Learned estimates of DFT results for possibly hypothetical materials (not first-principles results)

According to ML-r2SCAN meta-GGA, AcThPaO₆ [No. 44] has a vibrational Helmholtz free energy at 1000 K of -271 meV per atom.
At the ML-r2SCAN meta-GGA level, Rb2LiBO3 [Cmc21] shows a vibrational Helmholtz free energy at 1000 K of -258 meV per atom.
According to ML-r²SCAN+U, BaZnOS [Pca21] has a vibrational Helmholtz free energy at 1000 K of -367 meV per atom.
According to ML-r²SCAN+rVV10, AgMg₂AlTe₄ [No. 121] has a vibrational Helmholtz free energy at 1000 K of -459 meV per atom.
At the ML-r2SCAN meta-GGA level, HgZrTiO₅ [No. 19] shows a vibrational Helmholtz free energy at 1000 K of -249 meV per atom.
According to ML-r2SCAN meta-GGA, LaNi₂Ge₂ [No. 139] has a vibrational Helmholtz free energy at 1000 K of -427 meV per atom.
At the ML-r2SCAN meta-GGA level, Cs₂HfF₆ [No. 164] shows a vibrational Helmholtz free energy at 1000 K of -410 meV per atom.
According to ML-r²SCAN+U, MoSbV₂O₆ [No. 201] has a vibrational Helmholtz free energy at 1000 K of -214 meV per atom.
According to ML-r2SCAN meta-GGA, Sc₄Cu₃RuRhAu₃ [No. 23] has a vibrational Helmholtz free energy at 1000 K of -423 meV per atom.
At the ML-r2SCAN meta-GGA level, PrSc₃S₆ [No. 11] shows a vibrational Helmholtz free energy at 1000 K of -326 meV per atom.
At the ML-r²SCAN+rVV10 level, ZnAs₂ [No. 92] shows a vibrational Helmholtz free energy at 1000 K of -395 meV per atom.
According to ML-r2SCAN meta-GGA, PbCoP [No. 62] has a vibrational Helmholtz free energy at 1000 K of -397 meV per atom.
According to ML-r2SCAN meta-GGA, HfRhCuZn [No. 119] has a vibrational Helmholtz free energy at 1000 K of -424 meV per atom.
At the ML-r²SCAN+rVV10 level, Ir₂Te₃ [No. 12] shows a vibrational Helmholtz free energy at 1000 K of -453 meV per atom.
According to ML-r2SCAN meta-GGA, CaTbB₃Sb₂O₁₀ [No. 5] has a vibrational Helmholtz free energy at 1000 K of -176 meV per atom.
According to ML-r²SCAN+U, FeCrO₃ [No. 2] has a vibrational Helmholtz free energy at 1000 K of -170 meV per atom.
At the ML-r2SCAN meta-GGA level, Sc4MgIr3 [R-3m] shows a vibrational Helmholtz free energy at 1000 K of -378 meV per atom.
At the ML-r²SCAN+U level, Li₄Ni₁₃Sn₅Pb₁₂O₄₆ [No. 155] shows a vibrational Helmholtz free energy at 1000 K of -251 meV per atom.
According to ML-r2SCAN meta-GGA, Mn₈Nb₃V₃S₃ [No. 148] has a vibrational Helmholtz free energy at 1000 K of -328 meV per atom.
According to ML-r2SCAN meta-GGA, G-phase Ta₆Co₁₆Si₇ has a vibrational Helmholtz free energy at 1000 K of -294 meV per atom.
According to ML-r2SCAN meta-GGA, V₂As₅ [No. 194] has a vibrational Helmholtz free energy at 1000 K of -349 meV per atom.
At the ML-r2SCAN meta-GGA level, GeRuTe [P21/c] shows a vibrational Helmholtz free energy at 1000 K of -371 meV per atom.
According to ML-r2SCAN meta-GGA, Y₆Zn₃Co₅Ni₁₄ [No. 8] has a vibrational Helmholtz free energy at 1000 K of -382 meV per atom.
At the ML-r2SCAN meta-GGA level, HfFe₂ [No. 227] shows a vibrational Helmholtz free energy at 1000 K of -356 meV per atom.
According to ML-r²SCAN+U, LuMoO5 [Cm] has a vibrational Helmholtz free energy at 1000 K of -246 meV per atom.
At the ML-r2SCAN meta-GGA level, SrZn2O3 [Immm] shows a vibrational Helmholtz free energy at 1000 K of -290 meV per atom.
According to ML-r2SCAN meta-GGA, PrSm₃S₆ [No. 11] has a vibrational Helmholtz free energy at 1000 K of -380 meV per atom.
At the ML-r²SCAN+rVV10 level, PtNCl [No. 71] shows a vibrational Helmholtz free energy at 1000 K of -300 meV per atom.
According to ML-r²SCAN+U+rVV10, GaNbO₅ [No. 85] has a vibrational Helmholtz free energy at 1000 K of -210 meV per atom.
According to ML-r²SCAN+rVV10, Ca₃Pb₂O₄Br₂ [No. 139] has a vibrational Helmholtz free energy at 1000 K of -359 meV per atom.
At the ML-r2SCAN meta-GGA level, Ag₂CdSiSe₂Te₂ [No. 5] shows a vibrational Helmholtz free energy at 1000 K of -503 meV per atom.
At the ML-r²SCAN+U level, Ba₄YAlO₈ [No. 12] shows a vibrational Helmholtz free energy at 1000 K of -310 meV per atom.